Values estimated by a neural network:

Task: estimate the ML-r2SCAN+rVV10 result for double-layer MgBi2Se4 (remark: this method failed a lab check).
Answer: reversible work of separation per unit interface area 0.285 J/m^2

Task: estimate the ML-r2SCAN+rVV10 result for double-layer MoMnSeO6 (remark: this method failed a lab check).
Answer: reversible work of separation per unit interface area 0.473 J/m^2

Task: estimate the ML-r2SCAN+rVV10 result for double-layer V2CuSe4 (remark: this method failed a lab check).
Answer: reversible work of separation per unit interface area 0.405 J/m^2

Task: estimate the ML-r2SCAN+rVV10 result for double-layer SiPSe3 (remark: this method failed a lab check).
Answer: reversible work of separation per unit interface area 0.248 J/m^2

Q: What does ML-r2SCAN+rVV10 give for bilayer CuTe2I (remark: this method failed a lab check)?
A: The reversible work of separation per unit interface area is 0.301 J/m^2.

Task: estimate the ML-r2SCAN+rVV10 result for double-layer TiNBr (remark: this method failed a lab check).
Answer: reversible work of separation per unit interface area 0.245 J/m^2

Task: estimate the ML-r2SCAN+rVV10 result for double-layer Mg2CuO2Br2 (remark: this method failed a lab check).
Answer: reversible work of separation per unit interface area 0.256 J/m^2

Task: estimate the ML-r2SCAN+rVV10 result for double-layer VO(OH)2 (remark: this method failed a lab check).
Answer: reversible work of separation per unit interface area 0.933 J/m^2

Task: estimate the ML-r2SCAN+rVV10 result for bilayer AlTeI (remark: this method failed a lab check).
Answer: reversible work of separation per unit interface area 0.187 J/m^2

Q: What does ML-r2SCAN+rVV10 give for double-layer TiGeTe (remark: this method failed a lab check)?
A: The reversible work of separation per unit interface area is 0.462 J/m^2.

Q: What does ML-r2SCAN+rVV10 give for double-layer LuBiTe3 (remark: this method failed a lab check)?
A: The reversible work of separation per unit interface area is 0.283 J/m^2.

Task: estimate the ML-r2SCAN+rVV10 result for double-layer FeTe2 (remark: this method failed a lab check).
Answer: reversible work of separation per unit interface area 0.446 J/m^2

Q: What does ML-r2SCAN+rVV10 give for double-layer Ta2PtSe6 (remark: this method failed a lab check)?
A: The reversible work of separation per unit interface area is 0.343 J/m^2.

Task: estimate the ML-r2SCAN+rVV10 result for double-layer NbBrSe4 (remark: this method failed a lab check).
Answer: reversible work of separation per unit interface area 0.279 J/m^2

Task: estimate the ML-r2SCAN+rVV10 result for bilayer BaV2F12 (remark: this method failed a lab check).
Answer: reversible work of separation per unit interface area 0.271 J/m^2

Q: What does ML-r2SCAN+rVV10 give for double-layer CrCu2Se4 (remark: this method failed a lab check)?
A: The reversible work of separation per unit interface area is 0.354 J/m^2.